Estimated by a model fitted to DFT

According to ML-predicted r²SCAN+rVV10, magnesium(0001) (P63/mmc)/thorium monotelluride (110) (Pm-3m) has a W_sep of 1.15 J m-2.